Surrogate-model predictions

Within estimated r2SCAN+rVV10, a film of cubic Mo(110) on tetragonal MnF2(110) (remark: this method failed a lab check: work of separation) is found to have a work of separation of 1.55 J/m².